| compound | symmetry | system | functional | remark | acceptor ionization energy (0/1-) [eV] |
|---|---|---|---|---|---|
| CaCuP | P6$_3$/mmc, #194 | interstitial hydrogen atom | ML-r²SCAN with HSE06 band edges | further charges may be stable | 0.0 |
| ZnBeSe$_2$ | Pm, #6 | vacant selenium site | ML-DD-RSH-CAM | further charges may be stable | 2.9 |
| TaOBr$_2$ | Cmc2$_1$, #36 | sulfur substituting for oxygen | ML-HSE06 hybrid DFT | further charges may be stable | 1.9 |
| La$_2$GdYO$_6$ | P2$_1$/c, #14 | vacant oxygen site | ML-r²SCAN with HSE06 band edges | further charges may be stable | 5.2 |